Properties predicted by machine learning for materials that may not exist (not first-principles results)

Crystal, Symmetry, Functional, Atomisation energy per atom including spin-orbit effects [eV/atom]
CuScNiPb, F-43m, ML-r²SCAN, 3.9
K2NaLiMo6Se8, #2, ML-r2SCAN+rVV10, 4.3
Pd8Ga2Au, #12, ML-r²SCAN, 4.2
TiCuZn6, #123, ML-r²SCAN, 2.4
BaSrMg2Bi4, #107, ML-r2SCAN+rVV10, 2.7
ScRuAuZn, #216, ML-r²SCAN, 4.2
P5CuS8, #215, ML-r2SCAN+rVV10, 3.5
Ca2PtTeO6, #12, ML-r²SCAN, 4.8
Zr6RuBi2, #189, ML-r²SCAN, 5.2
Hf12Th4GaTe29C, C2, ML-r2SCAN+rVV10, 4.8
Hf11Zr7GaFe7, #1, ML-r²SCAN, 5.5
CaMg2AgTi4, R-3m, ML-r²SCAN, 3.3
NdEr3Ni4P4, Immm, ML-r²SCAN, 5.3
MnCoPtAl, #216, ML-r²SCAN, 4.9
La2Zn3Fe4Ir2, Fmmm, ML-r²SCAN, 4.2
SrCuAs, #14, ML-r²SCAN, 3.7